Machine-learning estimates, not calculations

Fm-3m Pb(100) on P-3m1 Ag2F(10-10) was studied in surrogate r2SCAN+rVV10, where its work of separation equals 1.1 J/m².